Task: estimate the ML-r2SCAN result for Ti7Zn9Cu3Sn12B [Cmmm] (remark: probably metallic, and in good metals electrons carry most of the heat).
Answer: minimum lattice thermal conductivity 0.797 W/(m K)

Task: estimate the ML-r2SCAN with HSE06's shift result for amorphous Cu74Ti18Si8 oxide (remark: a learned potential made the glass; this method failed a lab check).
Answer: refractive index at 633 nm 2.093

Task: estimate the ML-r2SCAN result for CrH8Li3NaP3 [No. 164].
Answer: distance to the next valence band of its spin 0.041 eV

Q: What does ML-r2SCAN give for AuCo3Sc2 [No. 123]?
A: The lowest plasma frequency is 2.36 eV.

Q: What does ML-r2SCAN give for C2MoNS3Sc8 [No. 139]?
A: The reflectance (650 nm) is 39.0 %.

Q: What does ML-r2SCAN give for Au2Co2Ta3 [No. 3]?
A: The widest phonon gap is 5 cm-1.

Task: estimate the ML-r2SCAN result for Ca2Pt2Zn3 [No. 12].
Answer: volume 19.6 Å³/atom

Q: What does ML-r2SCAN with HSE06 band edges give for an Al_Mg center in Mg4N12STa6 [No. 217] (in the growth that favours it most) (remark: further charges may be stable)?
A: The formation energy with Fermi level at valence band top (charge 0) is 0.75 eV.

Q: What does ML-r2SCAN with HSE06 band edges give for Si on N's site in LiMgN [P21/c] (in the growth that favours it most) (remark: further charges may be stable)?
A: The formation energy with Fermi level at valence band top (charge +1) is 2.95 eV.

Task: estimate the ML-HSE06 result for a (211)-oriented surface of Hg4N12P6Te [No. 217] (from the bulk band edges).
Answer: electron affinity 3.34 eV

Task: estimate the ML-r2SCAN result for LaNbO7Y2 [No. 63].
Answer: mean longitudinal polar phonon 69.6 meV

Q: What does ML-r2SCAN give for C6Sn2Ti6V [No. 164]?
A: The interband ε2 (0.75 eV) is 44.3.

Task: estimate the ML-r2SCAN result for TaPt2Cu2 [C2/m].
Answer: colour CIELAB (L*) 78.1

Task: estimate the ML-r2SCAN+rVV10 result for B2IMg2Na6O11 [No. 2].
Answer: hole mass (along c) 12.2 m_e

Q: What does ML-r2SCAN+U give for F3InMn [No. 221]?
A: The electron density of states mass is 0.77 m_e.

Q: What does ML-r2SCAN give for BIr3Zn4 [No. 6]?
A: The absorption of a small sphere in water (400 to 700 nm) is 15.0 μm²/μm³.